A fitted model's guesses (not first-principles results):

InCsP₂S₇ in No. 5 / ML-r²SCAN+rVV10 / band-gap shift per unit pressure: -6 meV/GPa
La2Be2FeSi2O10 in P21/c / ML-r²SCAN+U / band-gap shift per unit pressure: -3 meV/GPa
CaZrP₂O₈ in No. 12 / ML-DFT (r2SCAN) / band-gap shift per unit pressure: 11 meV/GPa
MgGeTiO₅ in No. 15 / ML-DFT (r2SCAN) / band-gap shift per unit pressure: 13 meV/GPa
Li₂Na₂SbAsH₁₂ in No. 3 / ML-r²SCAN+U / band-gap shift per unit pressure: -30 meV/GPa
ThBaAs₂ in No. 166 / ML-DFT (r2SCAN) / band-gap shift per unit pressure: -39 meV/GPa
K₃IO₅ in No. 63 / ML-DFT (r2SCAN) / band-gap shift per unit pressure: 42 meV/GPa
Ti₂CsSbO₆ in No. 147 / ML-DFT (r2SCAN) / band-gap shift per unit pressure: -28 meV/GPa